Surrogate-model predictions for materials that may not exist (not simulated directly)

Ba2La3In4Al (space group R3) was studied in ML-r²SCAN, where its interband part of Im ε(ω) at a photon energy of 1.25 eV equals 30.9.
Within ML-r²SCAN, the Au-Cu-Zn compound Au2Cu2Zn15 (space group R-3m) is found to have an interband part of Im ε(ω) at a photon energy of 1.25 eV of 35.0.
the tin zirconium germanide SnZrGe2 (space group R-3m) was studied in ML-r²SCAN, where its interband part of Im ε(ω) at a photon energy of 1.25 eV equals 36.4.
Within ML-r²SCAN, the Sr-Fe-Al compound Sr2Fe2Al (space group P4/mbm) is found to have an interband part of Im ε(ω) at a photon energy of 1.25 eV of 22.1.
Within ML-r²SCAN, SrPt6P2 (space group Pa-3) is found to have an interband part of Im ε(ω) at a photon energy of 1.25 eV of 31.5.
La3AlNBr3 (space group P21/m) was studied in ML-r²SCAN, where its interband part of Im ε(ω) at a photon energy of 1.25 eV equals 7.5.
the Sn-Ni-Ru compound Sn2Ni3Ru (space group R-3m) was studied in ML-r²SCAN, where its interband part of Im ε(ω) at a photon energy of 1.25 eV equals 35.7.
Within ML-r²SCAN, the titanium tin platinum nitride Ti4Sn2PtN (space group P-3m1) is found to have an interband part of Im ε(ω) at a photon energy of 1.25 eV of 30.2.
the Th-Mn-Sn-Au compound Th2Mn3Sn3Au6 (space group I-4m2) was studied in ML-r²SCAN, where its interband part of Im ε(ω) at a photon energy of 1.25 eV equals 31.2.
Ca4VGa3Si4Rh12 (space group P-6m2) was studied in ML-r²SCAN, where its interband part of Im ε(ω) at a photon energy of 1.25 eV equals 31.3.
the Au-Rh compound Au5Rh (space group Cmmm) was studied in ML-r²SCAN, where its interband part of Im ε(ω) at a photon energy of 1.25 eV equals 33.8.
Within ML-r²SCAN, the protactinium gallium silicide Pa3Ga2Si2 (space group Immm) is found to have an interband part of Im ε(ω) at a photon energy of 1.25 eV of 29.2.